According to ML-r2SCAN+rVV10, Sc12Sn6BiSb2Te3 [P2/m] has a hydrostatic bulk modulus of 67 GPa.
According to ML-r2SCAN meta-GGA, Rb4Bi3AuF16 [I4/mcm] has a hydrostatic bulk modulus of 41 GPa.
According to ML-r2SCAN meta-GGA, rhombohedral Ba3BeSn4S12O48 [R3c] has a hydrostatic bulk modulus of 42 GPa.
At the ML-r2SCAN+U level, monoclinic MnRu3(PO4)4 [Pm] shows a hydrostatic bulk modulus of 68 GPa.
At the ML-r2SCAN meta-GGA level, monoclinic O4GeMn3 [Pm] shows a hydrostatic bulk modulus of 78 GPa.
According to ML-r2SCAN+rVV10, tetragonal Rb2TcI4Br2 [I4/mmm] has a hydrostatic bulk modulus of 15 GPa.
According to ML-r2SCAN meta-GGA, tetragonal Sc2ZrPtC [P4/mmm] has a hydrostatic bulk modulus of 141 GPa.
According to ML-r2SCAN meta-GGA, TlTe2O6 [Fd-3m] has a hydrostatic bulk modulus of 122 GPa.
According to ML-r2SCAN meta-GGA, Hf7Nb4Co8Ir [Pmn21] has a hydrostatic bulk modulus of 168 GPa.
According to ML-r2SCAN meta-GGA, tetragonal Zr2S [P4/nmm] has a hydrostatic bulk modulus of 107 GPa.
According to ML-r2SCAN meta-GGA, monoclinic ZnTa3P2 [Pm] has a hydrostatic bulk modulus of 198 GPa.
According to ML-r2SCAN+U+rVV10, orthorhombic CrCl5 [Pbcm] has a hydrostatic bulk modulus of 12 GPa.